{"formula": "cubic SnCo4Se8", "sg": "F-43m", "xc": "ML-DFT-r2SCAN", "Frohlich coupling strength for holes": 0.14}
{"formula": "rhombohedral GdKPo2", "sg": "R-3m", "xc": "ML-r2SCAN+rVV10 and r2SCAN", "Frohlich coupling strength for holes": 1.2}
{"formula": "Na2GeSi3O9", "sg": "P63/m", "xc": "ML-DFT-r2SCAN", "Frohlich coupling strength for holes": 7}
{"formula": "tetragonal VTaTiO6", "sg": "P-42_1m", "xc": "ML-DFT-r2SCAN", "Frohlich coupling strength for holes": 4}
{"formula": "KYGeSe4", "sg": "P21", "xc": "ML-r2SCAN+rVV10 and r2SCAN", "Frohlich coupling strength for holes": 2.1}
{"formula": "cubic Zn4TeSe3", "sg": "P-43m", "xc": "ML-r2SCAN+rVV10 and r2SCAN", "Frohlich coupling strength for holes": 0.7}
{"formula": "monoclinic TlLuAs2O8", "sg": "C2", "xc": "ML-DFT-r2SCAN", "Frohlich coupling strength for holes": 6}
{"formula": "LaCa2NbN4", "sg": "Pmn21", "xc": "ML-DFT-r2SCAN", "Frohlich coupling strength for holes": 2.8}
{"formula": "monoclinic Y4As2O4S5", "sg": "Cc", "xc": "ML-DFT-r2SCAN", "Frohlich coupling strength for holes": 2.9}
{"formula": "monoclinic MgNa2Ge2S6", "sg": "Cc", "xc": "ML-DFT-r2SCAN", "Frohlich coupling strength for holes": 3}
{"formula": "triclinic Zn2SrPN", "sg": "P-1", "xc": "ML-DFT-r2SCAN", "Frohlich coupling strength for holes": 1.0}
{"formula": "Ca2GeAu2BrO6F", "sg": "P-1", "xc": "ML-DFT-r2SCAN", "Frohlich coupling strength for holes": 4}
{"formula": "ScMnSi2Ge2", "sg": "C2/m", "xc": "ML-DFT-r2SCAN", "Frohlich coupling strength for holes": 0.5}
{"formula": "cubic ZnPbRb2F6", "sg": "Fm-3m", "xc": "ML-DFT-r2SCAN", "Frohlich coupling strength for holes": 7}
{"formula": "tetragonal V3TaBa2O12", "sg": "P4_2/m", "xc": "ML-DFT-r2SCAN", "Frohlich coupling strength for holes": 7}
{"formula": "monoclinic Ca5Sc3O9F", "sg": "Cm", "xc": "ML-DFT-r2SCAN", "Frohlich coupling strength for holes": 4}
{"formula": "monoclinic BaPtSe2O6", "sg": "C2/c", "xc": "ML-DFT-r2SCAN", "Frohlich coupling strength for holes": 6}
{"formula": "Cs3ClO5", "sg": "Cmcm", "xc": "ML-DFT-r2SCAN", "Frohlich coupling strength for holes": 19}
{"formula": "orthorhombic CdSrBaAs2", "sg": "Cmc2_1", "xc": "ML-r2SCAN+rVV10 and r2SCAN", "Frohlich coupling strength for holes": 0.8}
{"formula": "ThTeSe", "sg": "P4/nmm", "xc": "ML-DFT-r2SCAN", "Frohlich coupling strength for holes": 0.8}
{"formula": "orthorhombic Ni3U3S8O4", "sg": "Cmmm", "xc": "ML-DFT-r2SCAN", "Frohlich coupling strength for holes": 1.1}
{"formula": "Ca5Sn2SeO7", "sg": "P1", "xc": "ML-DFT-r2SCAN", "Frohlich coupling strength for holes": 4}
{"formula": "rhombohedral BeS", "sg": "R3m", "xc": "ML-r2SCAN+rVV10 and r2SCAN", "Frohlich coupling strength for holes": 0.7}
{"formula": "tetragonal In2HgTe4", "sg": "I-4", "xc": "ML-r2SCAN+rVV10 and r2SCAN", "Frohlich coupling strength for holes": 0.6}